# Approximate values from a learned model for materials that may not exist (not first-principles results)

| Compound | Space group | Method | E_form [eV/atom] |
|---|---|---|---|
| Ca10VW5Au2 | No. 65 | ML-DFT-r2SCAN | -0.01 |
| MnAl3Si3Tc2 | No. 87 | ML-DFT-r2SCAN | -0.39 |
| Cs12O3Se2 | No. 11 | ML-r²SCAN+rVV10 | -1.11 |
| Zn2CrCo3Sb2O12 | No. 13 | ML-r²SCAN+U | -1.67 |